{"formula": "Be(0001)/rutile-structured GeO₂(110) interface", "xc": "ML-r2SCAN+rVV10 with HSE06 band edges", "electron Schottky barrier [eV]": 0.54}
{"formula": "ZnSnSb2Rh6", "sg": "P63/mmc", "xc": "ML-DFT-r2SCAN", "electrical resistivity at 300 K [μΩ cm]": 30.2}